{"formula": "Ru4SmB4", "sg": "I4_1/acd", "xc": "ML-DFT-r2SCAN", "bulk modulus under hydrostatic loading [GPa]": 256}
{"formula": "MgCrAu2", "sg": "P4/mmm", "xc": "ML-DFT-r2SCAN", "bulk modulus under hydrostatic loading [GPa]": 104}
{"formula": "W3Fe4ZrBr6Cl15", "sg": "P2_1", "xc": "ML-r²SCAN+U+rVV10", "bulk modulus under hydrostatic loading [GPa]": 17}
{"formula": "HgEuGeTe4", "sg": "Ama2", "xc": "ML-r²SCAN+rVV10", "bulk modulus under hydrostatic loading [GPa]": 28}